A fitted model's guesses for known or invented materials (not simulated directly).

- rhombohedral InIF2 [R-3m, no. 166]: ML-r²SCAN hole mass (in the ab plane) 0.91 m_e